Rough figures, taken from calculations and perturbed at random.

If you need the binding energy of the complex for neutral pair from neutral constituents (positive if bound) for S incorporated on the As sublattice next to the H interstitial in gallium arsenide, approximate hybrid DFT (HSE06) gives about 1.68 eV.
At the approximate DFT (r2SCAN) level, the migration barrier along [0 0 1] for Ar migration by the interstitial mechanism in TiO2 (P42/mnm, rutile, charge 0) (remark: In r2SCAN a form with the displaced host atom further from the guest, or the host further rearranged, lies up to 0.3 eV below the lowest compact form) is 0.5 eV.
The approximate r2SCAN (VASP, relaxed, spin orbit: False) value of the electron Schottky barrier shift Δφ_Bn for In substituting for Si in plane 3 (site 4, 4 Si neighbors) at the a-Ti0.62Si0.38/Si interface, sample 1 is about 0.5 eV.
We consider vacancy-assisted diffusion of substitutional S on O sites in monoclinic hafnium oxide (q = 0), for which the approximate DFT (r2SCAN) upper bound on the 3D migration barrier is about 2.87 eV.
As for a vacancy on the Zr sublattice next to the H interstitial in ordered Hf0.5Zr0.5O2 (#7, an ordered alloy), the (-1/-3) charge transition level below the CBM with approximate hybrid DFT (HSE06) comes out at 3.65 eV.
For vacancy-assisted diffusion of substitutional W on Mo sites in molybdenum, the approximate DFT (r2SCAN) solute-vacancy binding energy (positive = attractive) is about 0.03 eV.
Within the approximate PBE0 approximation, the (0/-1) charge transition level above the VBM for Hf incorporated on the Zr sublattice next to a vacancy on the O sublattice in monoclinic zirconia takes the value about 5.5 eV.
For Bi in place of As at the interface of Al0.25Ga0.75As on GaAs(001) (0.78×10¹⁴ per cm²), we find the approximate DFT (r2SCAN) ΔE_seg (Al0.25Ga0.75As bulk → interface) to be -0.10 eV.
When a bilayer with Mo0.25W0.75S2 on top of HfSeS (remark: this method failed a lab check: barrier for holes) is treated with approximate r2SCAN+rVV10 with HSE06 band edges, the valence band discontinuity ΔE_v (positive if higher in HfSeS) is -0.5 eV.
Evaluating the energy of the highest saddle point for an impurity jump for vacancy-assisted diffusion of substitutional S on Si sites in silicon (q = +1, unpaired electrons: 1) (remark: The lowest form's or the saddle's largest moves, in the smaller cell and then in HSE06, add up to over 0.8 Å, so HSE06's value is less sure) with approximate hybrid DFT (HSE06) gives 2.3 eV.
The approximate r2SCAN+rVV10 with HSE06 band edges data give the conduction band discontinuity ΔE_c (positive if higher in WTe2) for WTe2 on PtS2 as about 0.79 eV.
Our approximate HSE06+SOC estimate of the conduction band discontinuity ΔE_c (positive if higher in ZnS0.5625Te0.4375) for the ZnCdS (Zn fraction 0.5625)/ZnSTe (Te fraction 0.4375) interface grown on GaAs(001) is about 0.6 eV.
We consider Ca incorporated on the Hf sublattice next to S incorporated on the O sublattice in monoclinic hafnium oxide (#14) (remark: the host may rearrange around Ca_Hf–S_O(+6); Ca_Hf–S_O(+6) may not be converged), for which the approximate hybrid DFT (HSE06) metastable (+6/+5) charge transition level above the VBM is 0.89 eV.
In the case of a vacancy on the O sublattice next to a vacancy on the Zn sublattice in zinc oxide (remark: at or just beyond a band edge in HSE06), the (0/-2) charge transition level below the CBM from approximate PBE0 is about 0.58 eV.
With the approximate DFT (r2SCAN) functional, the ΔE_seg (GaAs bulk → interface) for Sb in place of As at the interface of Al0.25Ga0.75As on GaAs(001) (0.78×10¹⁴ per cm²) works out to 0.0 eV.
